{"formula": "Hf5 N4 Tl1(10-11) surface", "sg": "R-3m, no. 166", "xc": "ML-r2SCAN meta-GGA", "surface energy [J/m2]": 1.8}
{"formula": "yttrium in ruthenium at 450 K", "xc": "ML-r2SCAN meta-GGA", "free energy of segregation to grain boundaries [eV]": -1.1}
{"formula": "Fe1 Nb2 V3(201) surface", "sg": "C2/m, no. 12", "xc": "ML-r2SCAN meta-GGA", "work function [eV]": 3.8}
{"formula": "Ag₂O(110) on AgGaS₂(110)", "xc": "ML-r2SCAN+rVV10 with HSE06 band edges", "valence offset (film less substrate) [eV]": 0.3}
{"formula": "Pm-3m RuAl(110) on F-43m BeTe(110)", "xc": "ML-r2SCAN+rVV10 with HSE06 band edges", "remark": "this method failed a lab check", "electron barrier [eV]": 1.3}
{"formula": "Cr1 Cs1 P2 Se7(100) surface", "sg": "C2, no. 5", "case": "from the bulk band edges", "xc": "ML-HSE06 hybrid DFT", "ionization potential [eV]": 5.9}
{"formula": "YRbMo2Se8", "sg": "I-4m2", "xc": "ML-r2SCAN meta-GGA", "electron effective mass [m_e]": 0.9}
{"formula": "Pm-3m AuZn(110) on F-43m Li2AgSb(110)", "xc": "ML-r2SCAN+rVV10 with HSE06 band edges", "remark": "this method failed a lab check", "electron barrier [eV]": 0.9}
{"formula": "Al2 S4 Sr1", "sg": "Fddd, no. 70", "case": "magnesium substitutional on aluminum", "xc": "ML-r2SCAN with HSE06 band edges", "remark": "further charges may be stable", "transition level above valence band (0/-1) [eV]": 1.0}
{"formula": "amorphous Zn48Ga26Si19In7 oxide", "xc": "ML-r2SCAN+rVV10", "remark": "a learned potential made the glass", "density [g/cm³]": 4.8}
{"formula": "Ni1 Ru1 V6", "sg": "Cm, no. 8", "xc": "ML-r2SCAN meta-GGA", "estimated band gap [eV]": 0.0}
{"formula": "crystalline HfN on amorphous HfO2", "xc": "ML-r2SCAN meta-GGA", "remark": "a learned potential made the glass", "unrelaxed work of separation [J/m²]": 2.8}
{"formula": "Sm₀.₆Si₀.₄O₁.₇/GaN insulator-semiconductor interface", "xc": "ML-r2SCAN with hybrid band edges", "remark": "a learned potential made the glass; this method failed a lab check; 4f levels left out", "electron barrier [eV]": 2.4}
{"formula": "CrNiAs2", "sg": "Pnnm", "case": "(120) surface", "xc": "ML-r2SCAN meta-GGA", "surface energy [J/m2]": 1.1}
{"formula": "Ca2 Sc1 Sr1", "sg": "P4mm, no. 99", "xc": "ML-r2SCAN meta-GGA", "plasma frequency [eV]": 2.1}
{"formula": "glassy Ga₅Se₇₉S₁₆", "xc": "ML-r2SCAN with HSE06's shift", "remark": "a learned potential made the glass; this method failed a lab check", "estimated Tauc gap [eV]": 1.5}
{"formula": "Ir1 Sn2 Sr2(10-1) surface", "sg": "C2/m, no. 12", "xc": "ML-r2SCAN meta-GGA", "work function [eV]": 2.7}
{"formula": "Sc5S6", "sg": "C2/m", "xc": "ML-r2SCAN meta-GGA", "shear modulus [GPa]": 60}
{"formula": "Ce2 K3 Se6 Tl1", "sg": "C2/m, no. 12", "xc": "ML-r2SCAN+rVV10", "formation energy [eV/atom]": -1.6}
{"formula": "Au1 Ba4 Pt4 Ru2(100) surface", "sg": "P2/m, no. 10", "xc": "ML-r2SCAN+rVV10", "work function [eV]": 2.4}
{"formula": "junction between Pb₀.₅Ba₀.₅HfO₃ and LaScO₃ on K₀.₅Ag₀.₅NbO₃(001)", "xc": "an ML model of a dielectric-dependent hybrid + spin-orbit coupling", "remark": "this method failed a lab check", "electron barrier from the first layer into the second [eV]": 1.9}
{"formula": "La10Pb2O19", "sg": "Cmc21", "case": "(010) surface, from the bulk band edges", "xc": "ML-r2SCAN meta-GGA", "ionization potential [eV]": 5.7}
{"formula": "As4 Ge1 Sr2", "sg": "I-42d, no. 122", "xc": "ML-HSE06 hybrid DFT", "estimated band gap [eV]": 1.0}
{"formula": "Ni3ZrAs2F4", "sg": "P-3m1", "xc": "ML-r2SCAN meta-GGA", "estimated band gap [eV]": 0.0}